Estimates, from a fitted model

# ML-estimated enthalpy of formation [eV/atom]; ML-estimated Debye temperature Θ_D [K]; ML-estimated average volume per atom [Å³]
Na$_{2}$Sr: 0.00 150 45.3
Pd$_{3}$Ga: -0.51 300 14.44
Ag$_{3}$SbO$_{3}$: -0.70 160 15.64
FeH$_{8}$WO$_{8}$: -1.31 370 8.95
Hg$_{3}$P: 0.03 100 23.3
La2Ni2O5: -2.60 390 12.35
PdBi$_{5}$Fe$_{9}$O$_{22}$: -1.50 350 13.18
Co$_{2}$GePd: -0.25 330 12.56
CuAgS$_{2}$ [I-42d, No. 122]: -0.19 220 18.81
La3PO7: -3.60 390 14.81
AuCu$_{3}$Se$_{2}$: -0.16 180 17.57
W$_{2}$Sc$_{3}$Cl$_{7}$O$_{7}$: -2.46 240 20.6
Ba$_{3}$O$_{4}$: -2.59 260 19.54
Ge2MoO6: -1.95 580 10.66
RbFe(SeO4)2: -1.22 290 15.41
Pr5As3P3: -1.55 290 25.5
Ir$_{5}$Te$_{4}$: -0.08 220 20.0
GaCd$_{2}$F$_{7}$: -2.60 320 12.81
CaMg$_{3}$Si$_{2}$O$_{8}$: -3.28 710 10.95
P2Ba4S9: -1.64 240 26.4
Dy$_{2}$CaO$_{4}$ [Pnma, No. 62]: -3.71 410 14.03
Pd$_{3}$Al$_{5}$InCu: -0.62 350 15.67
WTl2: 0.42 150 22.0
Zr$_{4}$Ca$_{6}$Eu$_{2}$O$_{17}$: -3.62 500 13.47